Estimates from a network trained on simulations for real and hypothetical materials

At the ML-r2SCAN+rVV10 level, the (110) surface of K3SbSe4 (space group I-43m) shows a VBM depth below vacuum of 4.13 eV.
According to ML-r2SCAN meta-GGA, Ba3In12ReRu2 (space group P-1) has an enthalpy of formation of -0.27 eV/atom.
According to ML-r2SCAN meta-GGA, the (111) surface of CaPt3 (space group Pm-3m) has a carbon adsorption energy calculated with the r²SCAN functional of 1.60 eV.
According to ML-r2SCAN+rVV10, ClCu3K2S2 (space group R-3m) has a CBM effective mass of 0.50 m0.
At the ML-r2SCAN+rVV10 with HSE06 band edges level, Al3Sc(111) in contact with Na2O(110) (antifluorite structure) shows a φ_Bn of 0.12 eV.
At the ML-HSE06 hybrid DFT level, Gd6Al3MoAs3O21 (space group R-3) shows a predicted bandgap energy of 2.27 eV.
At the ML-HSE06 hybrid DFT level, the (20-1) surface of B6MgNa2O11 (space group C2/c) (from the bulk band edges) shows a VBM depth below vacuum of 8.24 eV.
According to ML-r2SCAN meta-GGA, Cs4Cu2Ga2Li4S3Se5 (space group P1) has an electronic contribution to the dielectric constant from r2SCAN of 4.64.
According to ML-r2SCAN+rVV10, N2Ru2Te (space group P2_1) has a predicted bandgap energy of 0.00 eV.
According to ML-r2SCAN+rVV10, the (001) surface of AuO14V5 (space group P2_1/c) has a surface energy of 0.30 J/m².
At the ML-r2SCAN+rVV10 with HSE06 band edges level, the NbN(100)–1L-MoS2 interface (remark: this method failed a lab check) shows a φ_Bn of 0.26 eV.
According to an ML model of a dielectric-dependent hybrid + spin-orbit coupling, a β-Al1.25Ga0.75O3/β-Al0.75Ga1.25O3 heterostructure, pseudomorphic on β-Al0.5In0.25Ga1.25O3(001) (remark: this method failed a lab check) has an electron barrier from β-Al1.25Ga0.75O3 into β-Al0.75Ga1.25O3 of -0.47 eV.
According to ML-HSE06 hybrid DFT, Ba3Fe2O9Se (space group P6_3mc) has an ε_inf of 4.42.
According to ML-HSE06 + spin-orbit coupling, GaAs/Al0.625Ga0.375As0.1875P0.8125 on GaAs0.0625P0.9375(001) (remark: this method failed a lab check) has a hole barrier from GaAs into Al0.625Ga0.375As0.1875P0.8125 of 0.93 eV.
According to ML-HSE06 + spin-orbit coupling, a GaP/Al0.8125Ga0.1875P heterostructure, pseudomorphic on Al0.5Ga0.5P(001) (remark: this method failed a lab check) has a hole barrier from GaP into Al0.8125Ga0.1875P of 0.50 eV.
At the ML-HSE06 hybrid DFT level, Si0.42Ta0.32Y0.26O2.03 glass (remark: a learned potential made the glass) shows a predicted bandgap with tail states of 5.15 eV.